Note: every value here is a machine-learned estimate of the named method's result; none was calculated or measured. Some random noise has been added.

The ML-r2SCAN data give the dopant segregation energy for the iron interstitial where RhGa (relaxed from COD 1540930) meets silicon (001) (remark: an idealized interface) as -2.3 eV.
We consider nickel at an interstitial site placed at the yttrium-on-SiGe (001) interface (remark: an idealized interface), for which the ML-r2SCAN best-site segregation energy is -2.2 eV.
ML-r2SCAN segregation energy per dopant atom for a single platinum interstitial sitting between the platinum silicide film and the germanium (111) surface (remark: an idealized interface): -2.1 eV.
With ML-r2SCAN, the segregation energy (dopant energy at the best interface site minus that inside the semiconductor) for interstitial hafnium in the interfacial region of ScCu (relaxed from COD 1523972)/silicon (001) (remark: an idealized interface) is about -2.57 eV.
Note on the TiPt$_8$/SiGe (110) heterointerface hosting interstitial hydrogen (remark: an idealized interface): dopant segregation energy with ML-r2SCAN is -1.0 eV.
In the case of one arsenic atom in place of a host Si atom at the buried interface of IrSn$_2$ (relaxed from COD 9009019)-covered silicon (110) (remark: an idealized interface), the interface segregation energy from ML-r2SCAN is about -0.5 eV.
Within ML-r2SCAN, the interfacial segregation energy (energy at the preferred interface site, taking the semiconductor interior as zero) for an interstitial zinc atom at the buried interface of pentaniobium trisilicide-covered germanium (111) (remark: an idealized interface) comes to -2.16 eV.
In this work, the segregation energy per atom (most stable interface position minus a position inside the semiconductor) for vanadium at an interstitial site at the interface between molybdenum disilicide (MoSi2 type) and germanium (110) (remark: an idealized interface) at the ML-r2SCAN level is -2.39 eV.
In the case of one bismuth atom in place of a host Si atom at the plane of contact between Ti$_2$Pd$_3$ and SiGe (110) (remark: an idealized interface), the segregation energy (energy change on moving the dopant from inside the semiconductor to its most stable interface site) from ML-r2SCAN is -1.1 eV.
The ML-r2SCAN prediction for the segregation energy (energy change on moving the dopant from inside the semiconductor to its most stable interface site) of the fluorine interstitial at the interface that silicon (110) forms with tungsten monoboride (remark: an idealized interface) is about -2.2 eV.
We consider an interstitial niobium atom sitting between the pentatitanium trisilicide film and the SiGe (001) surface (remark: an idealized interface), for which the ML-r2SCAN solute segregation energy (energy with the dopant at its preferred interface site less that with it in the semiconductor) is -2.52 eV.
